Surrogate-model predictions

At the ML-estimated r2SCAN+rVV10 level, a film of YP (100) on CoAl2O4 (100) (remark: this method failed a lab check: work of separation) shows an interface separation energy of 1.99 J/m2.
At the ML-estimated r2SCAN+rVV10 level, a film of V3B4 (001) on KSnAs (10-10) (remark: this method failed a lab check: work of separation) shows an interface separation energy of 2.05 J/m2.
According to ML-estimated r2SCAN+rVV10, W(110) on SrSnO3(001) (orthorhombic perovskite structure) (remark: this method failed a lab check: a work of adhesion's change between two substrates) has a work of interfacial separation per unit area of 3.22 J/m2.
At the ML-estimated r2SCAN+rVV10 level, a film of Ta2C (0001) on ZnSnP2 (101) (remark: this method failed a lab check: work of separation) shows an interface separation energy of 3.11 J/m2.
According to ML-estimated r2SCAN+rVV10, a film of AgScO2 (11-20) on ZnF2 (101) has an interface separation energy of 1.22 J/m2.
At the ML-estimated r2SCAN+rVV10 level, a film of Co2Al9 (101) on CuSbS2 (001) (remark: this method failed a lab check: work of separation) shows an interface separation energy of 1.66 J/m2.
According to ML-estimated r2SCAN+rVV10, a film of KLaO2 (10-14) on cubic C (100) has an interface separation energy of 2.08 J/m2.
At the ML-estimated r2SCAN+rVV10 level, a film of SrNiF6 (11-20) on NaNO3 (11-20) shows an interface separation energy of 0.75 J/m2.